Neural-network predictions for real and hypothetical materials (not calculations)

Q: What does ML-r2SCAN+rVV10 give for P-3m1 Ta2C(01-11) on Fm-3m Sr(110) (remark: this method failed a lab check)?
A: The work of separation is 1.64 J/m².